Learned estimates of DFT results for real and hypothetical materials:

When Zn2Cd3HgSe6 (No. 44) is calculated with ML-r²SCAN+rVV10, the isotropic average of the lattice thermal conductivity tensor at 300 K without isotopic disorder (phonon Boltzmann equation, r2SCAN meta-GGA) is 1.48 W/(m K).